All values below are estimates from a machine-learned model of what the named method would give, not calculations or measurements. Some random noise has been added.

Modelling Mg substituting for Ga in the first coordination shell of a single As atom replacing O in Ga2O3 (remark: all defects neutral) with ML-HSE06, one finds that the binding energy is 1.0 eV.
ML-HSE06 puts the binding energy (cost of moving the two defects far apart, all species neutral) for the nearest-neighbour configuration of an extra C atom between lattice sites and the Nb_i defect in hexagonal La2O3 at about 3.7 eV.
This section concerns the first-neighbour pair formed by the Cr interstitial and the B interstitial in TiO2 (I41/amd), whose defect binding energy (pair and separate parts all uncharged, positive means bound) in ML-HSE06 is about -0.5 eV.
If you need the defect binding energy (pair and separate parts all uncharged, positive means bound) for α-quartz SiO2 containing Fe on the Si sublattice and interstitial C as nearest neighbours, ML-HSE06 gives 3.50 eV.
This section concerns the Fe interstitial and the Pd_i defect on neighbouring sites in InP, whose binding energy (energy released when two neutral defects form a neutral pair) in ML-HSE06 is 1.3 eV.
The short answer is that the ML-HSE06 pair stabilization energy (energy saved by combining two neutral defects into a neutral complex) for the first-neighbour pair formed by substitutional B on the Hf site and an extra vanadium atom between lattice sites in polar orthorhombic HfO2 is 6.6 eV.
Using ML-HSE06, we find that the pair stabilization energy (energy saved by combining two neutral defects into a neutral complex) for a pair of adjacent defects in α-Al2O3 comprising Sc occupying one Al site and a single Al vacancy is about 0.4 eV.
